# Learned estimates of DFT results for materials that may not exist (not simulated directly)

Calculations on the β-gallia-structured Al$_2$O$_3$(100)/Pd(001) interface with ML-r2SCAN+rVV10 with HSE06 band edges yield an electron barrier height of 3.07 eV.

With ML-r2SCAN+rVV10 with HSE06 band edges, we obtain for Ru(0001) on MgGa2O4(001) (spinel structure) an electron barrier height of 1.62 eV.

Calculations on the V$_2$O$_5$(001)/Mo(110) interface with ML-r2SCAN+rVV10 with HSE06 band edges yield an electron barrier height of 0.38 eV.

With ML-r2SCAN+rVV10 with HSE06 band edges, we obtain for the LiGaO$_2$(100)/CuZn(110) interface an electron barrier height of 1.79 eV.